Machine-learning estimates, not calculations

## Fm-3m TbTe(100) on Immm V3B4(001)
surrogate r²SCAN+rVV10 results
interfacial work of separation: 2.3 J m⁻²

## RbHoS2(0001) on top of trigonal La2O3(0001)
surrogate r²SCAN+rVV10 results
interfacial work of separation: 0.2 J m⁻²

## SiC2N4(111) on top of SnS2(0001)
surrogate r²SCAN+rVV10 results
interfacial work of separation: 0.4 J m⁻²

## tetragonal GeO2(110) on top of Ge(110)
surrogate r²SCAN+rVV10 results
interfacial work of separation: 1.3 J m⁻²

## Pm-3m RuAl(111) on Fm-3m Ni(100)
surrogate r²SCAN+rVV10 results
interfacial work of separation: 4.2 J m⁻²

## TbHg(100) on top of Ho2O2Se(01-11)
surrogate r²SCAN+rVV10 results
remark: this method failed a lab check: work of separation
interfacial work of separation: 2 J m⁻²

## Li(110)/orthorhombic perovskite-type NaTaO3(001) stack
surrogate r²SCAN+rVV10 results
remark: this method failed a lab check: a work of adhesion's change between two substrates
interfacial work of separation: 1.4 J m⁻²

## F-43m LiZnP(110) on P2/c GdTaO4(001)
surrogate r²SCAN+rVV10 results
interfacial work of separation: 0.9 J m⁻²

## Fm-3m KCl(110) on Fm-3m SrO(100)
surrogate r²SCAN+rVV10 results
interfacial work of separation: 0.4 J m⁻²

## SiO2(101) (P41212) on top of ZnGeP2(110)
surrogate r²SCAN+rVV10 results
interfacial work of separation: 1.7 J m⁻²

## P4/mmm CuAu(101) on I41/amd Sn(110)
surrogate r²SCAN+rVV10 results
interfacial work of separation: 1.9 J m⁻²

## Mo3Te4(10-11) on top of AlF3(01-12)
surrogate r²SCAN+rVV10 results
remark: this method failed a lab check: work of separation
interfacial work of separation: 0.4 J m⁻²